Pt, isolated Ge solute atom by ML-r2SCAN => heat of solution ΔH_sol from the pure element -0.72 eV
V (space group Im-3m), dilute La solute by ML-r2SCAN => heat of solution ΔH_sol from the pure element 3.38 eV